Machine-learning estimates, not calculations

Within estimated r2SCAN+rVV10, tantalum monoboride (111)/rhombohedral lanthanum aluminate (11-20) (remark: this method failed a lab check: work of separation) is found to have an ideal work of separation (W_sep) of 2.34 J/m^2.
Within estimated r2SCAN+rVV10, titanium aluminide (101)/Ti3AlC(111) is found to have an ideal work of separation (W_sep) of 4.93 J/m^2.
Within estimated r2SCAN+rVV10, P63/mmc Mg(0001) on P63mc ZnO(0001)A (remark: this method failed a lab check: work of separation) is found to have an ideal work of separation (W_sep) of 3.08 J/m^2.
Ir(001) on InTaO4(010) (wolframite structure) was studied in estimated r2SCAN+rVV10 (remark: this method failed a lab check: a work of adhesion's change between two substrates), where its separation work equals 1.69 J/m^2.
P63/mmc Ti(10-11) on R-3 CaSnF6(01-12) was studied in estimated r2SCAN+rVV10 (remark: this method failed a lab check: work of separation), where its ideal work of separation (W_sep) equals 3.79 J/m^2.
Within estimated r2SCAN+rVV10, Im-3m V(100) on Pnma BaCeO3(001) (remark: this method failed a lab check: work of separation) is found to have an ideal work of separation (W_sep) of 2.26 J/m^2.
Within estimated r2SCAN+rVV10, I4/mmm SrGa4(103) on Pm-3m ThTe(100) is found to have an ideal work of separation (W_sep) of 2.37 J/m^2.
Within estimated r2SCAN+rVV10, Na2PtO2(001)/calcium titanate (001) is found to have an ideal work of separation (W_sep) of 0.82 J/m^2.